The following values are all machine-learning estimates of the named functional's results, rather than calculations or measurements. Some random noise has been added.

The estimated DFT-HSE06 number for the full dissociation energy (cost of separating the cluster into a vacancy and individual dopants, all neutral) of the In2Se2V complex in diamond cubic Si (Fd-3m) is 7.90 eV.
The estimated DFT-HSE06 prediction for the pair binding energy (neutral defects, positive means attraction) of Na on Si's site next to Ru on Si's site in diamond cubic Si (Fd-3m) is 1.9 eV.
In this work, the attachment energy (one extra neutral interstitial joining a neutral cluster, positive if bound) for a vacancy with two Zn on neighbouring lattice sites in diamond cubic Si (Fd-3m) after capturing an interstitial Cu atom at the estimated DFT-HSE06 level is 2.4 eV.
With exchange and correlation described by estimated DFT-HSE06, the pair binding energy (isolated defects minus complex) for neutral pair from neutral constituents for As on Si's site next to interstitial Zr in zinc-blende SiGe (F-43m, an ordered alloy) is 0.52 eV.
The entry for a complex of a substitutional Mo dopant and an interstitial Fe atom (Mo_Si–Feᵢ) in diamond cubic Si (Fd3̄m) records the estimated DFT-HSE06 association energy (neutral pair from neutral constituents, positive = bound) as 1.8 eV.
Result for the Be–W complex (Be<sub>Si</sub>–W<sub>i</sub>) in Si, estimated DFT-HSE06 level, association energy (positive if bound) for neutral defects: 2.7 eV.
Modelling a silver–sulfur defect pair ($\mathrm{Ag_{Ge}}$–$\mathrm{S_{i}}$) in diamond-cubic germanium (Fd-3m) with estimated DFT-HSE06, one finds that the binding energy (positive if they attract) (between neutral defects) is 0.54 eV.
Estimated DFT-HSE06 E_bind (energy cost of separating the pair) for neutral defects for the Bi_{Si}–Y_{Si} complex in Si (elemental silicon): 2.02 eV.
Estimated pair binding energy (isolated defects minus complex) for neutral defects for nitrogen replacing germanium paired with interstitial tungsten (N_{Ge}–W_{i}) in zinc-blende SiGe (an ordered alloy) (estimated DFT-HSE06): 2.7 eV.
Density functional theory with estimated DFT-HSE06 puts the E_b for neutral pair from neutral constituents (positive means attraction) for H on Si's site next to interstitial vanadium in zinc-blende SiGe (F-43m, an ordered alloy) at 2.4 eV.
In the estimated DFT-HSE06 description of a complex of one vacancy and one As and three Te on adjoining lattice sites in Si-I (remark: all defects neutral), the total vacancy-dopant binding energy is 10.1 eV.
Method: estimated DFT-HSE06; property: association energy (energy released on pairing) for neutral defects; structure: a Fe interstitial adjacent to a Cr substitutional on Ge in zincblende Si0.5Ge0.5 (F-43m, chemically ordered alloy); value: about 1.83 eV.
Result for a complex of a C-for-Ge substitution and interstitial Na in zinc-blende SiGe (ordered alloy), estimated DFT-HSE06 level, binding energy E_b (neutral pair from neutral constituents, > 0 is attractive): -0.21 eV.
The pair binding energy (neutral pair from neutral constituents, energy cost of separating the pair) obtained with estimated DFT-HSE06 for a complex of a substitutional lithium dopant and an interstitial sulfur atom (Li_Si–S_i) in silicon is 3.4 eV.
Result for the Na-Ga pair (Na_{Si}–Ga_{Si}) in Si, estimated DFT-HSE06 level, binding energy for neutral defects (energy cost of separating the pair): 0.97 eV.
Applied to a defect pair of Sr substituting for Si and Cr substituting for Si in zinc-blende SiGe (an ordered alloy), estimated DFT-HSE06 gives the binding energy of the complex (neutral pair from neutral constituents, energy released on pairing) as 0.89 eV.
Result for Ga on Ge's site next to Zr on Ge's site in diamond-cubic Ge (Fd-3m), estimated DFT-HSE06 level, binding energy (positive if they attract) (between neutral defects): 0.2 eV.
The short answer is that the estimated DFT-HSE06 association energy (energy cost of separating the pair) for neutral pair from neutral constituents for a defect pair of Mg incorporated on the Ge sublattice and Be incorporated on the Si sublattice in zinc blende Si0.5Ge0.5 (#216, ordered alloy phase) is 1.2 eV.
